Estimates for ideal, clean interfaces

We ran ML-r²SCAN+rVV10 on the Pt(110)/GdTaO₄(001) interface (remark: this method failed a lab check: work of separation) and found that its interface separation energy is 1.51 J m⁻².